Estimates from a network trained on simulations for possibly hypothetical materials (not calculations):

ML-r2SCAN+U+rVV10 shifted to the HSE06 gap run on KAgFeCl4 (I-4) finished: direct absorption edge (α = 1 μm⁻¹) = 3.87 eV
ML-r2SCAN run on NaCuSe (P4/nmm) finished: hole-polaron mass m_pol = 1.26 m₀